Surrogate-model predictions for real and hypothetical materials

Within ML-r2SCAN+rVV10, the Zr2PS2 bilayer (remark: this method failed a lab check) is found to have a work of adhesion of 0.327 J/m2. the MgCu3Br2(OH)6 bilayer was studied in ML-r2SCAN+rVV10 (remark: this method failed a lab check), where its work of adhesion equals 0.684 J/m2.